# Neural-network predictions for possibly hypothetical materials (not simulated directly)

formula, space group, case, method, remark, result
triclinic C16H20Cl2CuN8O6, P-1, -, ML-r²SCAN+rVV10, -, mh* 16.8 mₑ
NaAg15Al16O8Se24, P1, (11-2) surface, ML-r2SCAN, -, specific surface energy 0.49 J/m2
junction between BaSnO3 and PbTiO3 grown on PbZr0.75Sn0.25O3(001), -, -, an ML model of a dielectric-dependent hybrid+SOC, this method failed a lab check, ΔEc (PbTiO3 relative to BaSnO3) 0.60 eV
TaS2/AlGaN2 (10-10) interface, -, -, ML-r²SCAN with HSE06 band edges, this method failed a lab check, Schottky barrier height for electrons 1.89 eV
P63/mmc Ho(0001) on P4/mmm TiAl(101), -, -, ML-r²SCAN+rVV10, this method failed a lab check, W_sep 2.88 J/m2
amorphous Al0.9Ho0.1O1.29N0.14 on InAs, -, -, ML-r²SCAN with hybrid band edges, a learned potential made the glass; this method failed a lab check; 4f levels left out, ΔEc (Al0.9Ho0.1O1.29N0.14 relative to InAs) 3.39 eV
amorphous P82Fe18, -, -, ML-r2SCAN, a learned potential made the glass, mass density 4.18 g cm⁻³
monoclinic Sc6As2PS3, C2/m, -, ML-r2SCAN, -, formation energy -1.91 eV per atom
orthorhombic Sc2Nb9AuC10 (scandium niobium gold carbide), Cmmm, -, ML-r2SCAN, -, plasma energy 3.31 eV
monoclinic LaBi3Pr4O12 (lanthanum bismuth praseodymium oxide), Cm, (20-1) face, ML-r²SCAN+U, 4f levels left out, ionization potential (IP) 5.06 eV
Ge0.42Si0.29S0.29 glass, -, -, an ML model of a learned potential, -, mass density 3.41 g cm⁻³
Pnma Ni2Si(001) on I-42d SiO2(001), -, -, ML-r²SCAN+rVV10 with HSE06 band edges, this method failed a lab check, Schottky barrier height for electrons 3.58 eV
junction between GaSb and MgS0.4375Te0.5625 grown on InP(001), -, -, ML-HSE06+SOC, this method failed a lab check, ΔEc (MgS0.4375Te0.5625 relative to GaSb) 0.30 eV
Ga0.13As0.11Te0.59S0.17 glass, -, -, an ML model of a learned potential, -, mass density 5.09 g cm⁻³
Sn (100)/LiYF4 (101), -, -, ML-r²SCAN+rVV10 with HSE06 band edges, -, Schottky barrier height for electrons 4.06 eV
tetragonal Hf5MgReNi2P2, I41md, -, ML-r2SCAN, -, formation energy -0.74 eV per atom